Estimated by a model fitted to DFT

Crystal	Symmetry	System	Method	Result
4H-SiC	-	N_C substitution next to substitutional O on the Si sublattice	surrogate HSE06	binding energy for N_C(+1) + O_Si(-2) → N_C–O_Si(-1) 2.93 eV
low quartz (SiO2)	-	substitutional Ca on the Si sublattice next to interstitial Li	surrogate HSE06	pair binding energy at total charge 0 1.92 eV
monoclinic ZrO2	-	nearest-neighbor pair of Ta in place of one Zr atom and Ta in place of one Zr atom	ML-HSE06	binding energy of the pair in charge state +1 0.11 eV
crystalline InGaZnO4, with Ga and Zn ordered in rows	-	complex of Mn at a Ga site and Sn replacing a Ga atom	ML-predicted HSE06	neutral binding energy 0.08 eV
rhombohedral perovskite LaAlO3	-	S_O-Ti_Al complex	surrogate HSE06	binding energy (positive if they attract) (S_O(0) + Ti_Al(0) → S_O–Ti_Al(0)) 0.15 eV
zinc-blende CdTe	F-43m	Mg_Cd-Be_i pair	ML-estimated HSE06	complex binding energy, Mg_Cd(0) + Be_i(+2) → Mg_Cd–Be_i(+2) 0.09 eV
monoclinic HfO2	-	nearest-neighbour pair of Mn at a site normally held by Hf and Ti on the Hf sublattice	surrogate HSE06	E_B (neutral) 0.12 eV
alpha-Al2O3	-	Na occupying one Al site adjacent to substitutional Se on the O site	ML-estimated HSE06	binding energy for Na_Al(+1) + Se_O(+2) → Na_Al–Se_O(+3) 3.74 eV
bixbyite In2O3	-	first-neighbour pair formed by Fe occupying one In site and Ti occupying one In site	estimated HSE06	pair binding energy (Fe_In(0) + Ti_In(+1) → Fe_In–Ti_In(+1)) 0.05 eV
tetragonal SrTiO3	-	nearest-neighbor pair of iodine replacing an oxygen atom and a Hf_Ti substitution	ML-HSE06	binding energy with pair and constituents neutral -0.19 eV
silicon	-	first-neighbour pair formed by an extra Mn atom between lattice sites and the F interstitial	estimated HSE06	charge-neutral pair binding energy 1.8 eV
wurtzite GaN	P63mc	complex of a S atom occupying a N site and interstitial Be	surrogate HSE06	binding energy with the Fermi level at the valence band's top -1.13 eV
zircon, ZrSiO4	-	Cd_Zr-Sb_Si pair	estimated HSE06	equilibrium binding energy at the valence band's top 0.04 eV
beta-Ga2O3	C2/m	substitutional cadmium on the gallium sublattice next to germanium substituting for gallium	ML-HSE06	binding energy with the Fermi level at the host's own trapped hole's level -0.14 eV
β-Si3N4	-	Zn on Si's site next to Zr on Si's site	ML-predicted HSE06	binding energy in the neutral charge state 0.41 eV
wurtzite AlN	-	Fe on Al's site next to interstitial Cr	ML-HSE06	energy gain upon Fe_Al(0) + Cr_i(+2) → Fe_Al–Cr_i(+2) 0.45 eV